Approximate values: calculated results with some random noise added.

With approximate DFT (r2SCAN), the free energy of segregation to grain boundaries for a solid solution of lead in iridium at a temperature of 750 K is about -1.54 eV.
The approximate hybrid DFT (HSE06) prediction for the metastable transition level below conduction band (-2/-3) of the N-Sn pair (NO–SnHf) in m-HfO<sub>2</sub> (remark: some electrons of N_O–Sn_Hf(-3) may be the host's own) is about 1.3 eV.
The approximate hybrid DFT (HSE06) data give the binding energy (positive if they attract) (Fermi level at the conduction band's bottom) for the F-vacancy pair (FO–VO) in cubic Sc<sub>2</sub>O<sub>3</sub> as -0.2 eV.
Question: For Te_Ge or Te_Si at the Ge/Si<sub>0.25</sub>Ge<sub>0.75</sub>(001) heterointerface (1.59×10¹⁴ per cm²) (remark: the alloy is an ordered stand-in), what is the energy relative to the main interface site (in place of Ge, in the third atomic layer of Si0.25Ge0.75) in approximate DFT (r2SCAN)? Answer: 0.0 eV.
System: the N-H pair (N<sub>O</sub>–H<sub>i</sub>) in β-Ga<sub>2</sub>O<sub>3</sub> (C2/m) (remark: N_O–H_i(+5) may not be converged); functional: approximate DFT (r2SCAN); transition level above valence band (+5/+3): -0.47 eV.
If you need the migration barrier (along [1 -1 0]) for interstitial Ru (Ru<sub>i</sub>) diffusion in SnO<sub>2</sub> (P4<sub>2</sub>/mnm, rutile, charge state +3, unpaired electrons: 1) (remark: r2SCAN's barrier changed by -0.32 eV from the smaller supercell to the larger, so it may not be converged in the cell's size; If the spin changes on the way, to 3 unpaired electrons, the barrier in r2SCAN could be as low as 1.95 eV; If the spin changes on the way, to 3 unpaired electrons, the barrier in HSE06 could be as low as 2.03 eV), approximate hybrid DFT (HSE06) gives 2.3 eV.
The approximate hybrid DFT (HSE06) number for the binding energy (positive if they attract) (Mg_Al(-1) + v_O(0) → Mg_Al–v_O(-1)) of the Mg-vacancy pair (MgAl–VO) in corundum (Al<sub>2</sub>O<sub>3</sub>) is about 0.31 eV.
Here the transition level below conduction band (0/-2) for the Hf-O pair (Hf<sub>Si</sub>–O<sub>i</sub>) in β-Si<sub>3</sub>N<sub>4</sub> is given by approximate hybrid DFT (HSE06) as about 3.37 eV.
Evaluating the energy relative to the main interface site (in place of Si, in the second atomic layer of Si) for C substituting for Ge or Si at the Ge/Si(001) heterointerface (1.69×10¹⁴ per cm²) with approximate DFT (r2SCAN) gives 0.0 eV.
The approximate hybrid DFT (HSE06) metastable transition level above valence band (+2/+1) for the Be-N pair (BeIn–NP) in zinc-blende InP is 1.0 eV.
Going by approximate r2SCAN (VASP, relaxed), the shift of the electron barrier for As in a void of the film (site 3, with 4 Ti and 4 Si as neighbours) at a contact of amorphous Ti0.50Si0.50 on Si, sample 17 should be about 0.0 eV.
With exchange and correlation described by approximate DFT (r2SCAN), the free energy of segregation to grain boundaries for a solid solution of silicon in tungsten at a temperature of 900 K is about -1.28 eV.
At the approximate DFT (r2SCAN) level, the migration barrier (along [0 0 1]) for Co migration by the interstitial mechanism in GeO2 (P3121, α-quartz, charge +2, unpaired electrons: 3) is about 0.2 eV.
